Estimates, from a fitted model

# ML-estimated shear modulus [gigapascals]; ML-estimated Young modulus [GPa]; ML-estimated atomic volume [Å³]; ML-estimated Debye temperature [K]
Mg0.072Al2Zn0.74Cd0.008Fe0.18O4: 101 262 9.58 740
ScNb6PO19: 57 155 12.92 480
Gd2CoSi3: 68 164 18.61 380
Al(FeIn)2: 46.1 122 16.54 310
H0.9Co0.1: 10.1 25.0 8.00 350
Ru0.08Nb0.72CoSb: 69 178 17.59 350
Zn2V1.6As0.4O7: 35.4 96 12.68 420
BaNi2O3: 41.9 110 14.16 340
InCl3: 7.8 20.0 26.5 170
LiCuF3: 32.1 82 10.24 420
GeO: 32.5 74 15.04 380
LiNiF3: 45.2 110 10.00 520
KCdAgF4: 15.8 41.5 16.25 240
SbF5: 14.5 34.3 15.06 230
K0.1Na0.9Zr: 10.5 25.8 31.3 190
Ni0.92In0.08: 74 197 11.56 400
Zr0.15Ti0.85N0.935 (Fm-3m): 184 444 10.05 790
Al0.95B0.05: 33.9 92 16.46 450
Ba0.92Ni4Sb6Sn6: 44.9 113 23.2 270
B2ZnFe3: 101 256 9.75 560
Mn3Al2(GeO4)3: 85 208 10.37 610
Eu3Ru: 12.7 32.0 33.4 130
Ti2GaSn: 55 143 17.84 350
Fe2O2.88S0.12: 58 160 10.30 510